These calculated values have been blurred a little, so none is exact.

With approximate HSE06, the band offset CBM(AlAs) − CBM(GaAs) for the AlAs/GaAs(001) interface is 0.19 eV.
Method: approximate r2SCAN; property: segregation energy from bulk Ge; structure: Ge on (111) Si with Tl substitution for either Ge or Si at the interface (1.95×10¹⁴ per cm²); value: 0.0 eV.
In this work, the energy of segregation from the bulk for sample 22 of the a-Ti0.50(Si,Ge)0.50/Si0.5Ge0.5 contact stack with Sb in place of Si in the amorphous layer (site 2, coordination shell of 5 Ti, 2 Ge and 1 Si) at the approximate r²SCAN (VASP, relaxed, spin orbit: False) level is about -1.12 eV.
In approximate r2SCAN, the segregation energy from bulk AlAs associated with cadmium substituted for aluminum or gallium at the interface between AlAs and the GaAs(001) substrate (1.56×10¹⁴ per cm²) is -0.09 eV.
Result for Sn_Ge or Sn_Si at the Si0.5Ge0.5/Si(111) interface (1.95×10¹⁴ per cm²) (remark: the alloy is an ordered stand-in), approximate HSE06 level, segregation energy from bulk Si: 0.0 eV.
For LaOCl on PdS2, the approximate r²SCAN+rVV10 with HSE06 band edges band offset CBM(LaOCl) − CBM(PdS2) is 1.61 eV.
Modelling β-AlIn0.25Ga0.75O3/β-Ga2O3 on β-AlIn0.25Ga0.75O3(−201) with approximate dielectric-dependent hybrid + SOC, one finds that the band offset CBM(β-Ga2O3) − CBM(β-AlIn0.25Ga0.75O3) is -0.6 eV.
This section concerns vacancy-mediated Zn diffusion on the Ta sublattice in bcc Ta, whose energy of the highest saddle point for an impurity jump in approximate r2SCAN is about 0.9 eV.
The approximate HSE06 value of the relative energy E_rel on a lattice site in the 1st atomic plane of Si (main interface site taken as zero) for Sb_Ge or Sb_Si at the Si0.5Ge0.5/Si(001) interface (1.69×10¹⁴ per cm²) (remark: the alloy is an ordered stand-in) is about 0.0 eV.
At the approximate HSE06 + SOC level, the band offset VBM(Si0.78125Ge0.21875) − VBM(Si) for the junction between Si0.78125Ge0.21875 and Si (substrate: Si(001)) is about 0.3 eV.
Property: grain boundary segregation energy per defect; system: a (10-13) grain boundary of ruthenium whose interstitial holes 1 and 3 are both filled by C; approximate r2SCAN value: -0.8 eV.
